Machine-learning estimates, not calculations

ML-predicted DFT-r2SCAN run on SiC in F-43m, vanadium migration by the vacancy mechanism, 3C, on Si's site, paired with a vacancy of Si, charge -1 finished: migration barrier = 4.48 eV